Q: What does ML-HSE06 + SOC give for In0.1875Al0.8125As/In0.1875Al0.25Ga0.5625P on GaAs0.625P0.375(001) (remark: this method failed a lab check)?
A: The conduction band offset (In0.1875Al0.25Ga0.5625P relative to In0.1875Al0.8125As) is 0.13 eV.

Q: What does ML-HSE06 + SOC give for the junction between Hg0.1875Zn0.625Cd0.1875S0.4375Se0.5625 and AlAs0.5625P0.4375 on GaAs(001) (remark: this method failed a lab check)?
A: The conduction band offset (AlAs0.5625P0.4375 relative to Hg0.1875Zn0.625Cd0.1875S0.4375Se0.5625) is 0.47 eV.

Q: What does ML-HSE06 + SOC give for the junction between In0.5625Ga0.4375As0.875P0.125 and In0.3125Al0.6875As on InAs(110) (remark: this method failed a lab check)?
A: The conduction band offset (In0.3125Al0.6875As relative to In0.5625Ga0.4375As0.875P0.125) is 0.67 eV.

Q: What does ML-HSE06 + SOC give for the junction between InAs and InP0.5Sb0.5 on GaSb(001) (remark: this method failed a lab check)?
A: The conduction band offset (InP0.5Sb0.5 relative to InAs) is 0.52 eV.

Task: estimate the ML-HSE06 + SOC result for the junction between InAs0.75P0.25 and In0.25Ga0.75As0.4375Sb0.5625 on GaSb(001) (remark: this method failed a lab check).
Answer: conduction band offset (In0.25Ga0.75As0.4375Sb0.5625 relative to InAs0.75P0.25) 0.30 eV

Q: What does ML-HSE06 + SOC give for the junction between Si0.1875Ge0.8125 and Si0.78125Ge0.21875 on Si(001) (remark: this method failed a lab check)?
A: The conduction band offset (Si0.78125Ge0.21875 relative to Si0.1875Ge0.8125) is -0.23 eV.

Q: What does ML-HSE06 + SOC give for the junction between Zn0.1875Hg0.5625Mg0.25Te and CdTe on CdTe(001) (remark: this method failed a lab check)?
A: The conduction band offset (CdTe relative to Zn0.1875Hg0.5625Mg0.25Te) is 0.40 eV.

Task: estimate the ML-HSE06 + SOC result for the junction between GaSb and In0.125Al0.125Ga0.75Sb on In0.8125Ga0.1875Sb(001) (remark: this method failed a lab check).
Answer: conduction band offset (In0.125Al0.125Ga0.75Sb relative to GaSb) 0.10 eV

Task: estimate the ML-HSE06 + SOC result for the junction between CdSe0.3125Te0.6875 and CdTe on AlSb(001) (remark: this method failed a lab check).
Answer: conduction band offset (CdTe relative to CdSe0.3125Te0.6875) 0.35 eV

Q: What does ML-HSE06 + SOC give for the junction between GaAs and Cd0.6875Mg0.3125Se on InP(001) (remark: this method failed a lab check)?
A: The conduction band offset (Cd0.6875Mg0.3125Se relative to GaAs) is 0.02 eV.

Task: estimate the ML-HSE06 + SOC result for the junction between MgS0.375Se0.625 and In0.4375Al0.1875Ga0.375As on InP(001) (remark: this method failed a lab check).
Answer: conduction band offset (In0.4375Al0.1875Ga0.375As relative to MgS0.375Se0.625) -0.82 eV

Q: What does ML-HSE06 + SOC give for the junction between GaSb and In0.625Ga0.375As0.1875P0.8125 on GaAs0.875P0.125(001) (remark: this method failed a lab check)?
A: The conduction band offset (In0.625Ga0.375As0.1875P0.8125 relative to GaSb) is -0.15 eV.

Task: estimate the ML-HSE06 + SOC result for the junction between GaAs0.125P0.625Sb0.25 and AlAs0.9375P0.0625 on Al0.0625Ga0.9375As(001) (remark: this method failed a lab check).
Answer: conduction band offset (AlAs0.9375P0.0625 relative to GaAs0.125P0.625Sb0.25) -0.26 eV

Q: What does ML-HSE06 + SOC give for the junction between Al0.1875Ga0.8125N and InN on In0.125Al0.875N(10−10) (remark: this method failed a lab check)?
A: The conduction band offset (InN relative to Al0.1875Ga0.8125N) is -1.45 eV.

Task: estimate the ML-HSE06 + SOC result for the junction between CdS and In0.8125Al0.1875P0.6875Sb0.3125 on InP(110) (remark: this method failed a lab check).
Answer: conduction band offset (In0.8125Al0.1875P0.6875Sb0.3125 relative to CdS) 0.49 eV

Task: estimate the ML-HSE06 + SOC result for GaAs0.5P0.5/GaAs0.625P0.375 on Si(001) (remark: this method failed a lab check).
Answer: conduction band offset (GaAs0.625P0.375 relative to GaAs0.5P0.5) -0.01 eV

Task: estimate the ML-HSE06 + SOC result for the junction between Al0.1875Ga0.8125As0.4375P0.5625 and GaAs0.8125P0.0625Sb0.125 on Ge(110) (remark: this method failed a lab check).
Answer: conduction band offset (GaAs0.8125P0.0625Sb0.125 relative to Al0.1875Ga0.8125As0.4375P0.5625) -0.22 eV

Task: estimate the ML-HSE06 + SOC result for InAs/In0.25Al0.25Ga0.5Sb on InP(001) (remark: this method failed a lab check).
Answer: conduction band offset (In0.25Al0.25Ga0.5Sb relative to InAs) 1.02 eV

Q: What does ML-HSE06 + SOC give for the junction between Hg0.1875Mg0.8125S0.3125Se0.6875 and Zn0.5625Mg0.4375S0.4375Te0.5625 on ZnTe(110) (remark: this method failed a lab check)?
A: The conduction band offset (Zn0.5625Mg0.4375S0.4375Te0.5625 relative to Hg0.1875Mg0.8125S0.3125Se0.6875) is 0.54 eV.

Task: estimate the ML-HSE06 + SOC result for the junction between In0.6875Ga0.3125As and Hg0.625Cd0.375S0.25Se0.75 on InAs0.375P0.625(001) (remark: this method failed a lab check).
Answer: conduction band offset (Hg0.625Cd0.375S0.25Se0.75 relative to In0.6875Ga0.3125As) -0.42 eV

Q: What does ML-HSE06 + SOC give for the junction between Ge and ZnS0.75Te0.25 on GaAs(001) (remark: this method failed a lab check)?
A: The conduction band offset (ZnS0.75Te0.25 relative to Ge) is 0.13 eV.

Task: estimate the ML-HSE06 + SOC result for the junction between CdTe and Hg0.375Cd0.625S0.25Te0.75 on CdTe(001) (remark: this method failed a lab check).
Answer: conduction band offset (Hg0.375Cd0.625S0.25Te0.75 relative to CdTe) -0.68 eV

Task: estimate the ML-HSE06 + SOC result for the junction between In0.6875Al0.3125Sb and In0.5Al0.5Sb on InP0.1875Sb0.8125(001) (remark: this method failed a lab check).
Answer: conduction band offset (In0.5Al0.5Sb relative to In0.6875Al0.3125Sb) 0.20 eV

Q: What does ML-HSE06 + SOC give for the junction between InSb and In0.5Ga0.5As0.4375Sb0.5625 on GaSb(001) (remark: this method failed a lab check)?
A: The conduction band offset (In0.5Ga0.5As0.4375Sb0.5625 relative to InSb) is -0.34 eV.

Task: estimate the ML-HSE06 + SOC result for the junction between CdS and Zn0.1875Mg0.8125S on GaAs(001) (remark: this method failed a lab check).
Answer: conduction band offset (Zn0.1875Mg0.8125S relative to CdS) 1.37 eV

Task: estimate the ML-HSE06 + SOC result for the junction between GaAs0.625Sb0.375 and In0.1875Ga0.8125As0.5625Sb0.4375 on AlAs0.25Sb0.75(001) (remark: this method failed a lab check).
Answer: conduction band offset (In0.1875Ga0.8125As0.5625Sb0.4375 relative to GaAs0.625Sb0.375) 0.01 eV

Q: What does ML-HSE06 + SOC give for AlAs/Al0.4375Ga0.5625As on In0.375Ga0.625As(001) (remark: this method failed a lab check)?
A: The conduction band offset (Al0.4375Ga0.5625As relative to AlAs) is 0.12 eV.

Q: What does ML-HSE06 + SOC give for the junction between Ge and Hg0.4375Zn0.5625S on Si0.875Sn0.125(001) (remark: this method failed a lab check)?
A: The conduction band offset (Hg0.4375Zn0.5625S relative to Ge) is -0.52 eV.

Task: estimate the ML-HSE06 + SOC result for the junction between In0.375Al0.625P0.9375Sb0.0625 and Si0.03125Ge0.96875 on Si(001) (remark: this method failed a lab check).
Answer: conduction band offset (Si0.03125Ge0.96875 relative to In0.375Al0.625P0.9375Sb0.0625) 0.21 eV

Q: What does ML-HSE06 + SOC give for InAs0.4375P0.5625/In0.625Al0.375As0.875P0.125 on InP(110) (remark: this method failed a lab check)?
A: The conduction band offset (In0.625Al0.375As0.875P0.125 relative to InAs0.4375P0.5625) is 0.28 eV.

Task: estimate the ML-HSE06 + SOC result for the junction between Al0.25Ga0.75Sb and In0.1875Al0.8125As0.25Sb0.75 on GaSb(001) (remark: this method failed a lab check).
Answer: conduction band offset (In0.1875Al0.8125As0.25Sb0.75 relative to Al0.25Ga0.75Sb) 0.21 eV

Q: What does ML-HSE06 + SOC give for the junction between Al0.6875Ga0.3125As and Al0.25Ga0.75As0.5625Sb0.4375 on GaAs(001) (remark: this method failed a lab check)?
A: The conduction band offset (Al0.25Ga0.75As0.5625Sb0.4375 relative to Al0.6875Ga0.3125As) is 0.06 eV.